Zn6Fe23O40 [#8] | ML-r2SCAN+U | bulk modulus: 180 GPa
CaCu2V2O8 [P21/c] | ML-r2SCAN+U+rVV10 | bulk modulus: 88 GPa
Na2LiSb2Mo2O12 [#115] | ML-r²SCAN | bulk modulus: 134 GPa
YPd4Zn2Al [#166] | ML-r²SCAN | bulk modulus: 123 GPa
Y6ZnGe2S14 [#143] | ML-r²SCAN | bulk modulus: 69 GPa
NbZrSi [#194] | ML-r²SCAN | bulk modulus: 156 GPa
LuFeGe2O7 [#14] | ML-r2SCAN+U | bulk modulus: 143 GPa
NdOs2In2 [#15] | ML-r²SCAN | bulk modulus: 115 GPa